These calculated values have been blurred a little, so none is exact

m-hafnium dioxide, complex formed by Lu incorporated on the Hf sublattice and Nb incorporated on the Hf sublattice (Lu(Hf)–Nb(Hf)) / approximate HSE06 / Eb (positive means attraction) for neutral defects: 3.37 eV